Machine-learning estimates, not calculations

- 3C-SiC, vacancy-mediated Cr_Si (V_Si partner) with charge 0: ML-estimated HSE06 rate-limiting migration barrier 5.82 eV